Estimates from a network trained on simulations for real and hypothetical materials:

We ran ML-r2SCAN on GeMgO₄Zn (space group #91) and found that its optical permittivity ε_opt is 3.55.

When a CoTi₆Zn(211) slab (space group #200) is calculated with ML-r2SCAN, the electron work function is 3.72 eV.

When a cubic TaN(100)/CaS(100) Schottky contact, lattice match 2 is calculated with ML-r2SCAN+rVV10 with HSE06 band edges (remark: this method failed a lab check), the n-type Schottky barrier height is 0.48 eV.

We ran an ML model of a dielectric-dependent hybrid with spin–orbit coupling on a β-Al₀.₂₅In₀.₅Ga₁.₂₅O₃/β-AlₓIn₁₋ₓGaO₃ (x = 0.5) heterostructure, (001) orientation, at the in-plane lattice constant of β-Al₁.₅In₀.₅O₃ (remark: this method failed a lab check) and found that its valence band offset ΔEv (positive if lower in the second layer) is -0.05 eV.

We ran ML-r2SCAN on the aluminum–niobium anti-site defect pair in Al₁₁Nb₄Ti₉ (space group #65) (charge: 0) and found that its ΔE for site exchange of a nearby atom pair is 0.50 eV.

When the (100) surface of MgNiGeO4 (space group Pnma) is calculated with ML-r2SCAN+U, the ionization potential is 5.72 eV.

We ran ML-r2SCAN on a dilute V solute in Pd (space group Fm-3m) and found that its enthalpy of dissolution of the solute from its elemental form is -1.54 eV.

When amorphous Ga₀.₃₇In₀.₁₇S₀.₄₆ is calculated with ML-r2SCAN with HSE06's shift (remark: a learned potential made the glass; this method failed a lab check), the estimated Tauc gap energy ET is 1.42 eV.

We ran ML-r2SCAN on the boron–tantalum anti-site defect pair in B₂O₂₁SSi₂Ta₆ (space group #11) (charge: 0) and found that its ΔE for site exchange of a nearby atom pair is 3.75 eV.

When a GaAs₁₋ₓSbₓ (x = 0.9375)/InP heterostructure, (001) orientation, at the in-plane lattice constant of In₀.₃₇₅Al₀.₆₂₅As is calculated with ML-HSE06 with spin–orbit coupling (remark: this method failed a lab check), the conduction band offset ΔEc (positive if lower in the first layer) is -0.49 eV.

We ran ML-r2SCAN+U and HSE06 on CoO₆Y₃ (space group #36) and found that its static dielectric constant is 14.7.

When an Au(111)/TiGe₂(001) stack is calculated with ML-r2SCAN+rVV10 (remark: this method failed a lab check), the work of separation per unit area is 2.46 J m⁻².

We ran ML-r2SCAN+rVV10 on ordered Sr₀.₂₅Ca₀.₇₅Y₂S₄ (space group #8) (temperature: 300) and found that its Tr(κL)/3 of the isotopically pure material at 300 K (BTE, r2SCAN functional) is 3.4 W m⁻¹ K⁻¹.

When amorphous Ag₀.₄₃Zr₀.₃₆Si₀.₀₅Sb₀.₁₆ is calculated with ML-r2SCAN with HSE06's shift (remark: a learned potential made the glass; this method failed a lab check), the estimated Tauc gap energy ET is 2.10 eV.

We ran ML-HSE06 on BaF₆Hf (space group #1) and found that its estimated Eg is 9.47 eV.

When Ba₃Mg₃O₂S₄ (space group #69) is calculated with ML-r2SCAN+rVV10, the hole effective mass mh* is 1.11 m0.

We ran ML-r2SCAN on IrNiReRhV₂ (space group #156) and found that its enthalpy of formation is -0.33 eV/atom.

When AlGaSn2Se3S2 (space group P-3m1) is calculated with ML-r2SCAN+rVV10, the hole effective mass mh* is 0.59 m0.

When amorphous Fe85B13C2 is calculated with ML-r2SCAN (remark: a learned potential made the glass), the formation energy E_f is 0.09 eV/atom.

When β-AlIn0.5Ga0.5O3/β-In0.25Ga1.75O3 on β-Al0.5Ga1.5O3(001) is calculated with an ML model of a dielectric-dependent hybrid with spin–orbit coupling (remark: this method failed a lab check), the conduction band offset ΔEc (positive if lower in the first layer) is -0.25 eV.

When BaSr3Ag4 (space group Pm) is calculated with ML-r2SCAN, the enthalpy of formation is -0.27 eV/atom.

We ran ML-r2SCAN on amorphous B₀.₆₉Si₀.₃₁O₁.₆₆ (remark: a learned potential made the glass) and found that its static relative permittivity εr is 3.64.

When YAg deposited on ZnTe(110) is calculated with ML-r2SCAN, the interface energy E_int is -1.03 J m⁻².

We ran ML-r2SCAN with hybrid band edges on the interface between a-B₀.₉Sr₀.₁O₁.₄₅ and 4H-SiC (remark: a learned potential made the glass; this method failed a lab check) and found that its conduction-edge offset (barrier for electrons) is 2.88 eV.